Machine-learning estimates, not calculations

| compound | functional | remark | ideal work of separation (W_sep) [J m-2] |
|---|---|---|---|
| I4/mmm TiH2(101)/Cmcm VB(111) | estimated r²SCAN+rVV10 | - | 3.18 |
| Immm Nb3B4(101) on P2/c ScTaO4(110) | estimated r²SCAN+rVV10 | this method failed a lab check: work of separation | 1.83 |
| Fm-3m Au(110)/Pnma GdAlO3(100) | estimated r²SCAN+rVV10 | this method failed a lab check: work of separation | 1.09 |
| Fm-3m Cu(111)/P63/mmc Zr(10-11) | estimated r²SCAN+rVV10 | - | 3.61 |